* NbPdPt₂ (Pmmn): ML-DFT-PBEsol electrical resistivity at 300 K 24.7 μΩ-cm
* Ag₃Au₃Sn (Pbcm): ML-DFT-r2SCAN electrical resistivity at 300 K 11.4 μΩ-cm
* CaGaAu3 (I4mm): ML-DFT-PBEsol electrical resistivity at 300 K 20.7 μΩ-cm
* Zr₄InC₂ (Cmcm): ML-DFT-r2SCAN electrical resistivity at 300 K 37.4 μΩ-cm
* ErNiTi4 (Cmcm): ML-DFT-r2SCAN electrical resistivity at 300 K 112 μΩ-cm
* Pd₆Cu₇ (P6₃/mmc): ML-DFT-PBEsol electrical resistivity at 300 K 4.48 μΩ-cm
* Fe₄RhPt₄B (P1): ML-DFT-r2SCAN electrical resistivity at 300 K 26.0 μΩ-cm
* LaZnSbS (R3̄m): ML-DFT-r2SCAN electrical resistivity at 300 K 93 μΩ-cm
* GdMnYO (P1): ML-DFT-PBEsol electrical resistivity at 300 K 134 μΩ-cm
* Nb5N2 (C2/c): ML-DFT-PBEsol electrical resistivity at 300 K 67 μΩ-cm
* DyNiLa (Pnma): ML-DFT-r2SCAN electrical resistivity at 300 K 124 μΩ-cm
* Ta₈OsRuC₄ (R3): ML-DFT-r2SCAN electrical resistivity at 300 K 79 μΩ-cm
* U8TaMn12Cr2Mo2 (P6/mmm): ML-DFT-r2SCAN electrical resistivity at 300 K 92 μΩ-cm
* Ca₃Ag₃Zn₈ (Immm): ML-DFT-r2SCAN electrical resistivity at 300 K 21.4 μΩ-cm
* U₂Pt₂As (C2/c): ML-DFT-r2SCAN electrical resistivity at 300 K 146 μΩ-cm
* KY₆AgO₂ (P1̄): ML-DFT-r2SCAN electrical resistivity at 300 K 104 μΩ-cm